Approximate values: calculated results with some random noise added.

The approximate HSE06 value of the E_b for N_O²⁺ + Nb_Hf⁺ ⇌ (N_O–Nb_Hf)³⁺ (energy released on pairing) for a defect pair of N substituting for O and Nb substituting for Hf (N_O–Nb_Hf) in monoclinic hafnium oxide (P2_1/c) is -0.1 eV.
Method: approximate r²SCAN; property: E_b for Ga_Si⁻ + Na_i⁻ ⇌ (Ga_Si–Na_i)²⁻ (energy released on pairing); structure: Ga on Si's site next to interstitial Na in alpha-quartz SiO2 (P3221) (remark: the host may rearrange around Ga_Si–Na_i(-2); Ga_Si–Na_i(-2) may not be converged; some electrons of Ga_Si–Na_i(-2) may be the host's own; the host may rearrange around Na_i(-1)); value: 0.48 eV.
The table lists the approximate PBE0 E_b for F_O⁰ + Zr_Hf⁰ ⇌ (F_O–Zr_Hf)⁰ (energy released on pairing) for a defect pair of F substituting for O and Zr substituting for Hf (F_O–Zr_Hf) in HfO2 (hafnium oxide) (Pca2_1) as about 0.21 eV.
The E_b for Mg_Zr²⁻ + Ta_Zr⁺ ⇌ (Mg_Zr–Ta_Zr)⁻ (energy released on pairing) obtained with approximate PBE0 for Mg on Zr's site next to Ta on Zr's site in monoclinic ZrO2 (P21/c) is -0.1 eV.
Question: For Ga on Al's site next to Mg on Al's site in theta-Al2O3 (C2/m), what is the E_b for n-type limit, E_F = E_c (energy released on pairing) in approximate HSE06? Answer: 0.37 eV.
Note on a defect pair of C substituting for O and Sr substituting for Zr (C_O–Sr_Zr) in monoclinic zirconia (P2_1/c) (remark: C_O–Sr_Zr(+4) is lower with its parts further apart; the host may rearrange around C_O–Sr_Zr(+4); C_O–Sr_Zr(+4) may not be converged): E_b for E_F = E_v + E_g/2 (energy released on pairing) with approximate HSE06 is about 2.57 eV.
With the approximate HSE06 functional, the E_b for C_O²⁻ + Sr_Hf²⁻ ⇌ (C_O–Sr_Hf)⁴⁻ (energy released on pairing) for C on O's site next to Sr on Hf's site in HfO2 (Pca21) works out to about -1.7 eV.
At the approximate HSE06 level, the E_b for F_O⁺ + V_Si⁰ ⇌ (F_O–V_Si)⁺ (energy released on pairing) for F on O's site next to a vacancy of Si in HfSiO4 (I41/amd) (remark: F_O–v_Si(+1) can rearrange into a lower defect; the host may rearrange around F_O–v_Si(+1); F_O–v_Si can rearrange into a lower defect; v_Si(0) can rearrange into a lower defect; v_Si can rearrange into a lower defect) is 2.2 eV.
The approximate HSE06 prediction for the E_b for Ga_Ge⁻ + H_i⁺ ⇌ (Ga_Ge–H_i)⁰ (energy released on pairing) of a defect pair of Ga substituting for Ge and interstitial H (Ga_Ge–H_i) in rutile germanium dioxide is about 1.29 eV.
